- orthorhombic In6LaBa (Pmm2, orthorhombic): ML-DFT (r2SCAN) opaque-surface solar absorptance α_sol 35.3 %
- orthorhombic RuIr2Ga (Immm, orthorhombic): ML-DFT (r2SCAN) opaque-surface solar absorptance α_sol 32.7 %
- triclinic Ga2Rh2Cu5 (P-1, triclinic): ML-DFT (r2SCAN) opaque-surface solar absorptance α_sol 36.3 %
- Tm3Mg2W2 (Cmmm): ML-DFT (r2SCAN) opaque-surface solar absorptance α_sol 39.3 %
- monoclinic Pt2Ga5TlMg2 (Pm, monoclinic): ML-DFT (r2SCAN) opaque-surface solar absorptance α_sol 31.1 %
- Ga5Ag2SbIr3 (P-6): ML-DFT (r2SCAN) opaque-surface solar absorptance α_sol 43.2 %
- monoclinic RhY6Te5 (C2/m, monoclinic): ML-r2SCAN+rVV10 opaque-surface solar absorptance α_sol 65.8 %
- monoclinic In11RuSr (C2/m, monoclinic): ML-DFT (r2SCAN) opaque-surface solar absorptance α_sol 28.1 %
- Zr2RhPtAl4 (Amm2): ML-DFT (r2SCAN) opaque-surface solar absorptance α_sol 44.9 %
- MgRuSn4 (I4/mcm): ML-DFT (r2SCAN) opaque-surface solar absorptance α_sol 43.7 %
- monoclinic Pd4AlRu3 (Pm, monoclinic): ML-DFT (r2SCAN) opaque-surface solar absorptance α_sol 28.0 %
- orthorhombic Sn2InRh2 (Pmmn, orthorhombic): ML-DFT (r2SCAN) opaque-surface solar absorptance α_sol 44.3 %
- tetragonal RhHf2Si2 (P4/mbm, tetragonal): ML-DFT (r2SCAN) opaque-surface solar absorptance α_sol 50.7 %
- monoclinic In3CuSi9Ag8Au9 (Pm, monoclinic): ML-DFT (r2SCAN) opaque-surface solar absorptance α_sol 32.8 %
- cubic MgRu (Pm-3m, cubic): ML-DFT (r2SCAN) opaque-surface solar absorptance α_sol 28.4 %
- Mg7Zr8InGa8 (Imma): ML-DFT (r2SCAN) opaque-surface solar absorptance α_sol 44.3 %